Estimated by a model fitted to DFT

We ran ML-predicted r2SCAN on mobile interstitial Co in charge state +2 in YF3 (Pnma) (orthorhombic) and found that its migration barrier is 1.8 eV.
When Mo substituting for Hf with an extra O atom between lattice sites as its nearest neighbour in polar orthorhombic HfO2 is calculated with estimated HSE06, the binding energy when E_F lies at the host's own trapped hole's level is -1.27 eV.
We ran estimated r2SCAN on vacancy-mediated Ni_Si (V_Si partner) in C54 TiSi2 and found that its migration barrier is 1.2 eV.
When Sc substituting for Al next to Zr replacing an Al atom in w-AlN is calculated with surrogate HSE06, the pair binding energy (Sc_Al(0) + Zr_Al(-1) → Sc_Al–Zr_Al(-1)) is 0.58 eV.